Estimated by a model fitted to DFT

{"compound": "monoclinic ZrO2", "system": "nearest-neighbor pair of a Ti atom occupying a Zr site and Be substituting for Zr", "method": "ML-estimated HSE06", "remark": "shallow levels aren't counted", "ε(+2/+1) − E_V [eV]": 0.39}